Machine-learning estimates, not calculations

{"compound": "zinc-blende CdTe", "system": "Se atom at an interstitial site carrying total charge 0", "method": "ML-HSE06", "migration enthalpy [eV]": 0.65}